Estimates, from a fitted model

Columns: ML-estimated lattice thermal conductivity [W/(m K)]; ML-estimated enthalpy of formation [eV/atom]; ML-estimated thermal conductivity κ [W/m·K]; ML-estimated volume modulus [GPa]
NbCoF: 8.1, -1.38, 10, 170
CrSb2O: 3.99, -0.79, 7.0, 72
CuBiCSe: 2.02, 0.16, 1.8, 55
Ca(BeSb)2: 7.5, -0.43, 7.3, 57
AgInCl4: 0.66, -1.11, 0.58, 19
Au0.97Ag0.03: 1.85, 0.02, 260, 170
RuGe0.23Sb2Te0.77: 1.47, -0.30, 2.1, 90
CaCd: 3.46, -0.35, 69, 35
Al0.18In0.82CuTe2: 3.64, -0.36, 2.7, 44
RuGe0.9Sb2Te0.1: 2.10, -0.24, 3.2, 110
ScInAu: 4.60, -0.73, 18, 100
Sb5Se6 [#166]: 0.82, -0.23, 1.0, 44
K2MgMnAs2: 1.76, -0.68, 2.1, 30
CaMg1.95Mn0.05Sb2 [#164]: 3.15, -0.78, 3.9, 41
MgCuP0.95Sb0.05: 2.17, -0.51, 2.7, 80
Ta4SnSb2: 2.99, -0.23, 6.5, 130
Nb0.85Ti0.03Co0.97Sb: 4.14, -0.35, 6.7, 150
In0.0094Yb0.9306Fe4Sb12.07: 1.23, -0.19, 1.5, 90
Be2InAgSe4: 2.65, -0.66, 1.8, 65
Pr2Cd3Cu9Pd7: 2.28, -0.36, 41, 120
LaCd2In2: 2.26, -0.41, 27, 55
KGaTe2 [#225]: 1.05, -0.81, 1.3, 20
CrGa2S4: 6.1, -0.93, 3.2, 38
VSiPd: 9.6, -0.55, 6.8, 180